Q: What does ML-r2SCAN+U+rVV10 give for the nickel platinum oxide NiPt3O8 in #166?
A: The largest magnetic moment from the spin density integrated over an atomic sphere is 1.1 μB.

Q: What does ML-r2SCAN+U give for the barium actinium copper oxide BaAc2CuO5 in #62?
A: The largest magnetic moment from the spin density integrated over an atomic sphere is 0.6 μB.

Task: estimate the ML-r²SCAN result for FeCo2Ti5 intermetallic in #139.
Answer: largest magnetic moment from the spin density integrated over an atomic sphere 1.2 μB

Task: estimate the ML-r²SCAN result for Gd3Ag3Ge5O12 in #1.
Answer: largest magnetic moment from the spin density integrated over an atomic sphere 7.0 μB

Q: What does ML-r2SCAN+U give for the potassium vanadium oxide KV2O5 in #31?
A: The largest magnetic moment from the spin density integrated over an atomic sphere is 0.6 μB.

Task: estimate the ML-r²SCAN result for Ti6FeGa in Pm-3.
Answer: largest magnetic moment from the spin density integrated over an atomic sphere 2.1 μB

Task: estimate the ML-r²SCAN result for MnRuIr3 in C2/m.
Answer: largest magnetic moment from the spin density integrated over an atomic sphere 3.4 μB

Task: estimate the ML-r²SCAN result for La2FeCu20 intermetallic in #71.
Answer: largest magnetic moment from the spin density integrated over an atomic sphere 2.9 μB

Task: estimate the ML-r²SCAN result for ZrAl3VIn2Pt in #65.
Answer: largest magnetic moment from the spin density integrated over an atomic sphere 1.7 μB

Task: estimate the ML-r2SCAN+U result for TaVFePdO7 in #10.
Answer: largest magnetic moment from the spin density integrated over an atomic sphere 3.9 μB

Q: What does ML-r²SCAN give for Y6Cr24SiGe8C4 in #8?
A: The largest magnetic moment from the spin density integrated over an atomic sphere is 2.4 μB.

Task: estimate the ML-r2SCAN+U result for MoBO3 in P63/m.
Answer: largest magnetic moment from the spin density integrated over an atomic sphere 1.8 μB